Formula  Symmetry  Functional  Result
Sc₄Ag₃Zn₃  No. 123  ML-r²SCAN  cohesive energy 3.2 eV/atom
CrPtAl₂  No. 99  ML-r²SCAN  lowest bare plasma energy over all polarisations 2.6 eV
Ra₅Cr₅O₁₄  No. 12  ML-r²SCAN+U shifted to the HSE06 gap  threshold energy for direct absorption of 10 per micrometer 2.5 eV
LaCu₂O₄  No. 15  ML-r²SCAN+U  separation of the two highest valence bands in the VBM spin channel 0.36 eV